Surrogate-model predictions

{"formula": "P6222 NbGe2(10-11) on Pm-3n Mo3Ge(100)", "xc": "ML-estimated r²SCAN+rVV10", "ideal work of separation [J/m^2]": 3.91}
{"formula": "C2/m HgCdO2(11-1) on Pm-3m BaSnO3(100)", "xc": "ML-estimated r²SCAN+rVV10", "ideal work of separation [J/m^2]": 1.03}
{"formula": "PdSi (111) (Pnma) deposited on Ag (100) (Fm3̄m)", "xc": "ML-estimated r²SCAN+rVV10", "ideal work of separation [J/m^2]": 2}
{"formula": "Al (111) (Fm3̄m) deposited on AgLaOS (001) (P4/nmm)", "xc": "ML-estimated r²SCAN+rVV10", "remark": "this method failed a lab check: work of separation", "ideal work of separation [J/m^2]": 1.63}
{"formula": "Pbcn V2C(110) on Pm-3m HfRu(110)", "xc": "ML-estimated r²SCAN+rVV10", "ideal work of separation [J/m^2]": 4.15}
{"formula": "WC (112̄0) (P6̄m2) deposited on Au (100) (Fm3̄m)", "xc": "ML-estimated r²SCAN+rVV10", "ideal work of separation [J/m^2]": 3.44}
{"formula": "SrTiO₃ (110) (Pm3̄m) deposited on Ho₂O₂Se (011̄1) (P3̄m1)", "xc": "ML-estimated r²SCAN+rVV10", "ideal work of separation [J/m^2]": 0.95}
{"formula": "RbTbSe₂ (101̄4) (R3̄m) deposited on MgPdF₆ (0001) (R3̄)", "xc": "ML-estimated r²SCAN+rVV10", "ideal work of separation [J/m^2]": 1.26}